ML-r²SCAN gives a neutral O vacancy (V_{O}) in orthorhombic LaBi3O6 (Cmcm, orthorhombic) (O-rich) a formation energy without structural relaxation of 3.48 eV.

ML-r²SCAN gives tetragonal ScZr2Pd9 (P4/mmm, tetragonal) a density of states at the Fermi level of 0.156 per eV per atom.

ML-r2SCAN+U predicts that rhombohedral Ba3CuO4 (R-3c, rhombohedral) has a density of states effective mass of holes of 4.3 m_0.

ML-r2SCAN+U gives monoclinic MgCuGe2O6 (C2/c, monoclinic) a maximum sphere-projected spin moment of 0.77 μ_B.